orthorhombic RbCeAgS3 in Cmcm was studied in ML-r2SCAN+rVV10, where its formation enthalpy equals -1.53 eV atom⁻¹.